Values estimated by a neural network for possibly hypothetical materials (not calculations)

Compound & Space group & Theory & E$_{form}$ [eV/atom] \\
\hline
Pt$_{5}$TiAlY$_{5}$O$_{21}$ & P1, No. 1 & ML-PBE0 & -2.2 \\
Cs2Pt2Sb & R-3m & ML-r2SCAN+rVV10 & -0.4 \\
V$_{5}$Na$_{3}$O$_{14}$ & P31m, No. 157 & ML-DFT-r2SCAN & -2.5 \\
Sn$_{2}$Ga$_{3}$NiLa$_{3}$ & P-62m, No. 189 & ML-DFT-r2SCAN & -0.7 \\
Mg$_{5}$CaAs$_{4}$ & P-3m1, No. 164 & ML-DFT-r2SCAN & -0.9 \\
MnCs$_{2}$Cl$_{5}$ & P4/mmm, No. 123 & ML-r2SCAN+U+rVV10 & -1.8 \\
Ag4Au3In2 & Pbam & ML-DFT-r2SCAN & -0.1 \\
BaSc2O3(TeO3) & Pm & ML-DFT-r2SCAN & -2.9 \\